Every entry in this file is a machine-learned estimate of what the listed functional would return, not a calculated or measured result. Some random noise has been added.

The entry for a pair made of Ru incorporated on the Si sublattice and S incorporated on the Si sublattice in zinc-blende SiGe (alloy with ordered site occupancy) records the surrogate HSE binding energy (positive if they attract) (between neutral defects) as about 1.7 eV.
For an interstitial vanadium atom at the Ca$_{2}$In/Ge(110) interface (remark: an idealized interface), the segregation energy (energy change on moving the dopant from inside the semiconductor to its most stable interface site) at the surrogate r²SCAN level of theory is -1.60 eV.
Entry for the lithium-lithium pair (Li_i–Li_i) in theta-aluminum oxide: surrogate HSE E_bind for neutral defects (isolated defects minus complex) = 0.7 eV.
Note on aluminum on a host lattice site at the interface between Ni$_{3}$B (relaxed from COD 8102955) and Si(110) (remark: an idealized interface): interface segregation energy (lowest-energy interface site minus semiconductor bulk site) with surrogate r²SCAN is -1.3 eV.
The surrogate r²SCAN bulk-to-interface transfer energy (dopant energy at the best interface site minus that in the semiconductor) for sulfur substituting for Si at the interface of a-Nb$_{2}$O$_{5}$ on Si(001) (remark: an idealized interface; a learned potential made the glass) is about -2.9 eV.
Modelling the nearest-neighbour configuration of the vanadium adatom and one zirconium atom in place of a host Mo atom in ML MoS$_{2}$ with surrogate HSE, one finds that the pair binding energy (neutral charge states, negative if unbound) is 2.04 eV.
Note that the surrogate r²SCAN relaxed separation work (lower of the values for leaving the impurity on the film or on the substrate) for the Na(110)/BaO(001) boundary decorated with 5.7 fluorine atoms per square nanometre (remark: not checked against measurements) is 0.5 J/m2.
In this work, the segregation energy (minimum dopant energy over interface sites minus its energy within the semiconductor) for the Rh$_{2}$Ge/Ge(111) heterointerface hosting aluminum substituting for Ge (remark: an idealized interface) at the surrogate r²SCAN level is -0.8 eV.
The surrogate HSE prediction for the interstitial binding energy (relative to the existing neutral cluster and a distant neutral interstitial, positive if bound) of a vacancy whose nearest neighbours include three Al in diamond-cubic Ge (Fd-3m) after capturing a single niobium interstitial is 2.3 eV.
The dopant segregation energy that surrogate r²SCAN assigns to the HfMo$_{2}$/Si(001) heterointerface hosting one antimony atom in place of a host Si atom (remark: an idealized interface) is about -0.56 eV.
We report the surrogate r²SCAN segregation energy per dopant atom for a single carbon interstitial at the buried interface of a-Ho$_{2}$Si$_{2}$O$_{7}$-covered Si(001) (remark: an idealized interface; a learned potential made the glass) as -0.28 eV.
We report the surrogate r²SCAN interface segregation energy for one titanium atom in an interstitial position at the Si(111) face beneath a layer of VGe$_{2}$ (remark: an idealized interface) as -2.0 eV.
Within the surrogate r2SCAN+rVV10 approximation, the film-substrate work of separation (including relaxation, with the impurity remaining on the surface where it is more stable) for the CuAu(101)/WO$_{3}$(001) interface with a sheet density of 3.7e14 boron atoms per cm² (remark: this method failed a lab check: a work of adhesion's change between two substrates) takes the value 1.04 J/m2.
Note that the surrogate r2SCAN+rVV10 work of separation (relaxed separated slabs minus the joined interface, per unit area, with the impurity on its preferred side) for RuAl(110) on Mg-terminated KMgF$_{3}$(001) with 1.3e15 atoms/cm² of carbon between them (remark: this method failed a lab check: a work of adhesion's change between two substrates) is 0.3 J/m2.
